Approximate values from a learned model

K2SiBi2Se6 in R3 by ML-r²SCAN+rVV10 → shear modulus μ 10.7 GPa
Tm2Te4SO14 in P-1, substitutional As on the S site (As_S) by ML-HSE06 (remark: further charges may be stable; 4f levels left out) → (0/-) CTL above the VBM 1.16 eV